Machine-learning estimates, not calculations

{"formula": "4H-SiC", "case": "N_i–K_i complex", "xc": "ML-estimated hybrid DFT (HSE06)", "binding energy Eb (energy cost of separating the pair) for K_i[+] + N_i[−] → (K_i–N_i)[0] [eV]": 1.33}